Estimates, from a fitted model

One useful number: CeOSbSe₁.₉₇S₀.₀₃ has an ML-estimated E_g of 0.30 eV.

Meanwhile, the ML-estimated fundamental gap of Mg₀.₈Zn₀.₂In₂Se₄ is 1.88 eV.

Rb₂NaYCl₆ (Fm3̄m) exhibits an ML-estimated E_g of 7.19 eV.

La₄Eu₃S₉? ML-estimated band gap is 1.35 eV.

Exercise 4. Use the fact that the ML-estimated energy gap of Ti0.96Ir0.04Cu2Te3 is 0.69 eV.

Product: K1.88Ta0.12Hg3Sn2S8
ML-estimated forbidden gap: 2.0 eV

The reference value for the ML-estimated fundamental band gap of SrMg2As2 is 1.97 eV.

Key facts about Si₀.₈₈Sn₀.₁₂
• ML-estimated energy gap: 1.11 eV